For CaHfF6: ML-estimated thermal expansion coefficient ≈ -2.1 10⁻⁶/K